At the ML model of a dielectric-dependent hybrid + spin-orbit coupling level, Ba0.5Pb0.5Zr0.25Hf0.75O3/SrSn0.25Ti0.75O3, coherently strained to (001)-oriented KTa0.5Nb0.5O3 (remark: this method failed a lab check) shows a conduction band offset of SrSn0.25Ti0.75O3 with respect to Ba0.5Pb0.5Zr0.25Hf0.75O3 of -0.7 eV.
At the ML-HSE06 + spin-orbit coupling level, In0.125Ga0.875P/In0.25Ga0.75P, coherently strained to (001)-oriented GaAs (remark: this method failed a lab check) shows a conduction band offset of In0.25Ga0.75P with respect to In0.125Ga0.875P of 0.1 eV.
At the ML-r2SCAN+rVV10 level, R3m MoS2(0001) on I41/amd HfSiO4(110) (remark: this method failed a lab check) shows a work of separation W_sep of 0.3 J m-2.
At the ML-HSE06 + spin-orbit coupling level, In0.3125Al0.6875As0.6875P0.3125/In0.5625Al0.1875Ga0.25As, coherently strained to (001)-oriented InP (remark: this method failed a lab check) shows a conduction band offset of In0.5625Al0.1875Ga0.25As with respect to In0.3125Al0.6875As0.6875P0.3125 of -0.6 eV.
According to ML-r2SCANh, PaOCl2 (space group Pbam, orthorhombic) has an εs of 13.
According to ML-DFT (r2SCAN), Ta3B4 (space group Immm, orthorhombic) has an electrical resistivity at 300 K of 10 uOhm cm.
According to ML-HSE06 on a learned potential's paths, diffusion of interstitial Te in SrYCuTe3 (space group Cmcm, orthorhombic) (path: the easiest) has an activation barrier for hopping of 0.4 eV.
According to ML-r2SCAN with HSE06 band edges, F on O's site in MgSeO3 (space group Pnma) (in the growth that favours it most) (remark: further charges may be stable) has a formation energy (EF = Eg/2) of 1.9 eV.
At the ML-r2SCAN+rVV10 with HSE06 band edges level, orthorhombic BaCO3(100)/monoclinic Ta2O5(100) shows a valence band offset of BaCO3 with respect to Ta2O5 of 0.5 eV.
At the ML-r2SCAN with HSE06 band edges level, N on O's site in NiCa2O2 (space group Pnn2) (remark: further charges may be stable) shows a (0/-) defect level above the top of the valence band of 0.7 eV.
According to ML-DFT (r2SCAN), the (001) surface of Fr2PtSb2 (space group Cmcm, orthorhombic) has a specific surface energy of 0.2 J m-2.
According to ML-r2SCAN with HSE06 band edges, the interface between ScGa2 and Si(100), with interfacial Sn (remark: this method failed a lab check) has a Schottky barrier height for electrons of 0.2 eV.
According to ML-r2SCAN+rVV10, Lu2Hf2O7 (space group Fd-3m) has a compression modulus of 195 GPa.
According to ML-RPBE, the (100) surface of VFeCuGa (space group F-43m, cubic) has a H adsorption energy (RPBE) of -0.5 eV.
At the ML-DFT (r2SCAN) level, a stack with a mixed oxide of phosphorus (75%) and tantalum (25%) between amorphous SiO2 and amorphous HfO2 (remark: a learned potential made the glass; this method failed a lab check; the HfO2 is largely crystalline) shows a threshold voltage shift of -0.52 V.
At the ML-r2SCAN+rVV10 level, H31C34 (space group R-3m, rhombohedral) shows an effective mass (holes) of 2.7 mₑ.
At the ML-DFT (r2SCAN) level, the a-ZrO2/Pt3Sb interface, with 7 O/nm² at the interface (remark: a learned potential made the glass; this method failed a lab check) shows an effective work function (EWF) of 5.8 eV.
According to ML-DFT (r2SCAN), Lu3Si5 on Ga2AsP(001) has an interfacial energy of 0.0 J m-2.
According to ML-DFT (r2SCAN), a neutral N vacancy in Nb7C3N2 (space group P4/mbm) (N-rich) has an E_f of 1.8 eV.
According to ML-r2SCAN+rVV10, cubic GeTe(110) grown on spinel Co3O4(110), lattice match 2 (remark: this method failed a lab check) has a work of separation W_sep of 1.6 J m-2.
At the ML-DFT (r2SCAN) level, Sr2ZnGa3 (space group Fmmm, orthorhombic) shows a predicted bandgap energy of 0.0 eV.
At the ML-DFT (r2SCAN) level, Tb2GeCH2 (space group Amm2, orthorhombic) shows a r2SCAN plasma frequency of 2.9 eV.
According to ML-r2SCAN+rVV10, Fm-3m NaI(100) on I4/mmm Bi2O2Se(112) (remark: this method failed a lab check) has a work of separation W_sep of 0.4 J m-2.
At the ML-r2SCAN+rVV10 level, orthorhombic Rb2PtS2(011) grown on monoclinic BiO2(111) (remark: this method failed a lab check) shows a work of separation W_sep of 0.9 J m-2.
At the ML-r2SCAN+rVV10 level, amorphous TeO2–WO3–SnO2–Ga2O3 (48.6 mol% TeO2, 23.8 mol% WO3, 19.5 mol% SnO2, 8.1 mol% Ga2O3) (remark: a learned potential made the glass) shows a mass per unit volume of 5.8 g/cc.
At the ML-r2SCAN+rVV10 level, monolayer TiS3 in contact with TiTe2 shows an energy per unit area to separate the interface into unrelaxed slabs of 0.3 J m-2.
At the ML-DFT (r2SCAN) level, the (001) surface of MnRhAu2 (space group P4/mmm, tetragonal) shows an E_vac − EF of 4.7 eV.
At the ML-DFT (r2SCAN) level, RaSiB2N4 (space group C2, monoclinic) shows an elastic shear modulus of 64 GPa.
At the ML model of a dielectric-dependent hybrid + spin-orbit coupling level, β-Al1.25Ga0.75O3/β-Al0.75Ga1.25O3, coherently strained to (001)-oriented β-Ga2O3 (remark: this method failed a lab check) shows a valence band offset of β-Al1.25Ga0.75O3 with respect to β-Al0.75Ga1.25O3 of -0.1 eV.
At the ML-r2SCAN+rVV10 level, tetragonal HfH2(101) grown on tetragonal MgF2(110) (remark: this method failed a lab check) shows a work of separation W_sep of 0.7 J m-2.
According to ML-r2SCAN with hybrid band edges, a monolayer MoSe2 channel with an a-Ti0.9B0.1O1.95 dielectric (remark: a learned potential made the glass; this method failed a lab check) has an electron barrier height of 0.0 eV.
According to ML-DFT (r2SCAN), one platinum and one hafnium atom with their lattice sites swapped in HfMnPt2 (space group P4/mmm, tetragonal) (charge: 0) has a close anti-site pair energy of 2.3 eV.